Predictions of a model fitted to DFT for materials that may not exist.

ML-r2SCAN predicts that NaLaZr<sub>2</sub>O<sub>6</sub> (Pc, #7) (temperature: 300) has a mean lattice thermal conductivity with one isotope of each element at 300 K by the Boltzmann equation in r2SCAN of 2.24 W/(m K).